Read every value below as a machine-learned estimate of what the stated method would give, not as a calculation or measurement. Some random noise has been added.

For Se on O's site next to Y on Be's site in wurtzite BeO (P63mc), we find the ML-HSE06 E_b (neutral defects, energy released on pairing) to be -1.0 eV.
The table lists the ML-HSE06 complex binding energy for neutral pair from neutral constituents (energy released on pairing) for interstitial F next to interstitial Ni in CuAu-I ordered InGaAs2 (P-4m2, an ordered alloy) as 0.9 eV.
The ML-HSE06 functional places the Eb (neutral pair from neutral constituents, positive means attraction) for a vacancy of Sb next to As on Sb's site in zinc-blende GaSb (F-43m) at 0.31 eV.
The ML-HSE06 data give the Eb (energy released on pairing) for neutral pair from neutral constituents for Bi on Sb's site next to C on Sb's site in zinc-blende GaSb (F-43m) as -0.05 eV.
The short answer is that the ML-HSE06 binding energy (positive if they attract) (between neutral defects) for the Te-B pair (Te_Sb–B_i) in zinc-blende GaSb (F-43m) is 0.36 eV.
For a system consisting of the nearest-neighbour configuration of a single Ag adatom and substitutional Co on the Mo site in 1L-MoSe2, the ML-HSE06 binding energy (energy released when two neutral defects form a neutral pair) is 1.7 eV.
For the Sn_{Ge}–Ni_{i} complex in rutile GeO2 (P4_2/mnm, No. 136), the ML-HSE06 binding energy (positive if they attract) (between neutral defects) is 0.40 eV.
Within the ML-HSE06 approximation, the binding energy (positive if they attract) (between neutral defects) for interstitial B next to interstitial Ta in cubic Sc2O3 (Ia-3) takes the value 0.6 eV.
For a system consisting of 1L-MoS2 with C occupying one Mo site sitting right next to an added vanadium atom on top of the layer, the ML-HSE06 neutral binding energy (referenced to the two isolated neutral defects, positive if pairing is favoured) is 5.9 eV.
For the binding energy for neutral defects (positive if bound) for a defect pair of silicon on the oxygen site and the molybdenum interstitial in rutile TiO₂, the ML-HSE06 value is 1.2 eV.
Based on ML-HSE06, the pair binding energy for neutral pair from neutral constituents (positive means attraction) for an iron–manganese defect pair (Fe_Si–Mn_i) in β-Si3N4 (P63/m, #176) is estimated at 5.0 eV.
Evaluating the E$_{b}$ for neutral defects (positive = bound) for the Y$_{Ge}$–Bi$_{Ge}$ complex in α-quartz germania with ML-HSE06 gives 4.67 eV.
Here the pairing energy (neutral pair from neutral constituents, isolated defects minus complex) for the Cl_{S}-Cr_{i} associate in zinc-blende ZnS is given by ML-HSE06 as 0.6 eV.
